Learned estimates of DFT results (not first-principles results)

glassy Zr-Zn-O (cation ratio Zr:Zn = 55:45) by ML-r²SCAN with HSE06's shift (remark: a learned potential made the glass; this method failed a lab check) => estimated Tauc gap energy ET 4.73 eV
glassy Hf₁₇.₈Al₉.₄Si₉.₁O₅₅.₄N₈.₃ by ML-r²SCAN with HSE06's shift (remark: a learned potential made the glass; this method failed a lab check) => estimated Tauc gap energy ET 4.73 eV